ML-r2SCAN+rVV10 with HSE06 band edges predicts that a P4/nmm AgLaOS(001)/P6₃/mmc MoTe₂(0001) stack, fit 2 has a VBM of AgLaOS relative to MoTe₂ of 0.42 eV.